Rough figures, taken from calculations and perturbed at random.

The short answer is that the approximate r2SCAN meta-GGA association energy ((B_Ga-In_Ga)^{+1} formed from B_Ga^{+1} + In_Ga^{0}, energy released on pairing) for a pair made of a B-for-Ga substitution and an In-for-Ga substitution in wurtzite gallium nitride is 0.17 eV.
Question: For a pair made of a Ga-for-Sn substitution and a N-for-O substitution in tetragonal tin monoxide, what is the association energy (Fermi level at the conduction band minimum, energy released on pairing) in approximate HSE06 hybrid DFT? Answer: -0.4 eV.
If approximate r2SCAN meta-GGA is used for a pair made of a B-for-Ge substitution and a Si monovacancy in zinc-blende SiGe (alloy with ordered site occupancy), the resulting association energy ((B_Ge-V_Si)^{-2} formed from B_Ge^{-1} + V_Si^{-1}, energy released on pairing) is about -0.19 eV.
With the approximate HSE06 hybrid DFT functional, the association energy (Fermi level at the valence band maximum, energy released on pairing) for a pair made of a Mg-for-Zn substitution and a Sn-for-Ga substitution in IGZO (InGaZnO4) (No. 10, alloy with ordered site occupancy) works out to about -0.11 eV.
